Machine-learning estimates, not calculations

formula & theory & remark & work of interfacial separation [J/m²] \\
\hline
CuScS₂(11-20) on rubidium azide (001) & ML-r²SCAN+rVV10 & - & 0.8 \\
P63/mmc Dy(10-11) on I41/amd Mg2NF(101) & ML-r²SCAN+rVV10 & this method failed a lab check: work of separation & 1.5 \\